Predictions of a model fitted to DFT (not calculations)

[ML-r2SCAN+rVV10 with HSE06 band edges] cubic YP(100)/orthorhombic LaOS(201) contact (remark: this method failed a lab check): electron barrier = 1.35 eV